Surrogate-model predictions

Pbam Ti9Se2(100) on Im-3m Nb(110) by surrogate r2SCAN+rVV10 => work of separation 3.93 J/m²
Nb5Te4(110) (I4/m) grown on TiB2(10-11) (P6/mmm) by surrogate r2SCAN+rVV10 => work of separation 1.52 J/m²
Pmmn Cu3Sn(100) on Fd-3m MgAl2O4(111) by surrogate r2SCAN+rVV10 (remark: this method failed a lab check: work of separation) => work of separation 1.87 J/m²
ScGe(001) (Cmcm) grown on As2Te3(100) (C2/m) by surrogate r2SCAN+rVV10 (remark: this method failed a lab check: work of separation) => work of separation 0.97 J/m²
F-43m BeS(110) on Pca21 ZrO2(100) by surrogate r2SCAN+rVV10 => work of separation 0.92 J/m²
MgAl2O4(111) (Fd-3m) grown on Al4C3(0001) (R-3m) by surrogate r2SCAN+rVV10 => work of separation 1.88 J/m²
R-3m PtCoO2(0001) on Cmcm Fe3Al2Si4(010) by surrogate r2SCAN+rVV10 => work of separation 5.54 J/m²
YGe(010) (Cmcm) grown on PtIn2(111) (Fm-3m) by surrogate r2SCAN+rVV10 => work of separation 1.85 J/m²
BaCl2(001) (Pnma) grown on Ca2Si(001) (Pnma) by surrogate r2SCAN+rVV10 => work of separation 1 J/m²
Pm-3m SrZrO3(100) on P213 RuSi(100) by surrogate r2SCAN+rVV10 => work of separation 1.56 J/m²
ScS(100) (Fm-3m) grown on CuAu3(100) (Pm-3m) by surrogate r2SCAN+rVV10 => work of separation 1.75 J/m²
VB2(10-12) (P6/mmm) grown on KCl(100) (Fm-3m) by surrogate r2SCAN+rVV10 (remark: this method failed a lab check: work of separation) => work of separation 0.69 J/m²